Properties predicted by machine learning for possibly hypothetical materials (not first-principles results).

With ML-r²SCAN, we obtain for amorphous Fe72Si9Cr15Co4 (remark: a learned potential made the glass) a material density of 7.2 g/cm3.
Calculations on Rh2CdS4 [Fd-3m, No. 227] with ML-r²SCAN yield a high-frequency dielectric constant ε∞ (r2SCAN) of 11.
With ML-r²SCAN, we obtain for Nb2YO5N [Pnma, No. 62] an estimated bandgap energy of 2.5 eV.
With ML-r²SCAN+rVV10 with HSE06 band edges, we obtain for 1L-ZrSe2/Tl(0001) (remark: this method failed a lab check) an electron Schottky barrier of 0.2 eV.
Calculations on WAl2O6 [P321, No. 150] with ML-r²SCAN+U yield a modulus of rigidity of 126 GPa.
Calculations on interstitial Ti in Cs2TiSnW2O8(AsO4)2 [Pm] (in the growth that favours it most) with ML-r²SCAN with HSE06 band edges (remark: further charges may be stable) yield a formation energy for EF in the middle of the band gap of 1.6 eV.
Calculations on Pmc21 ScAlN2(010) [wurtzite (10-10)] on R-3 BaSnF6(11-20) with ML-r²SCAN+rVV10 (remark: this method failed a lab check) yield an interfacial work of separation of 1.5 J/m2.
Calculations on Be on Si's site in BeZnSi2As4 [I-42m] with ML-r²SCAN with HSE06 band edges (remark: further charges may be stable) yield a (0/-) defect level above the top of the valence band of 0.0 eV.
Calculations on WSrMg2O6 [P2/c, No. 13] with ML-r²SCANh yield a static dielectric constant of 18.
Calculations on the ZnSe(001)–Ni4B3 interface with ML-r²SCAN with HSE06 band edges (remark: this method failed a lab check) yield an electron Schottky barrier of 1.1 eV.
Calculations on cubic CsF(100) deposited on cubic SiGe(110) with ML-r²SCAN+rVV10 (remark: this method failed a lab check) yield an interfacial work of separation of 0.2 J/m2.
Calculations on In4Y2CaSr [R-3m, No. 166] with ML-r²SCAN yield an ωp of 4.3 eV.